Zn3In (C2/m)
functional: ML-DFT (PBEsol)
intrinsic resistivity at 300 K: 8 micro-ohm cm

(110)-oriented MnIr4 surface (I4/m)
functional: ML-r2SCAN meta-GGA
r²SCAN adsorption energy of H: -0.6 eV

La6PtBa3S2 (C2/m)
functional: ML-r2SCAN meta-GGA
bulk modulus K: 24 GPa

Fm-3m TbAs(100) on I4/mmm Ba2SnO4(001)
functional: ML-r2SCAN+rVV10 with HSE06 band edges
remark: this method failed a lab check; 4f levels left out
n-type Schottky barrier height: 0.9 eV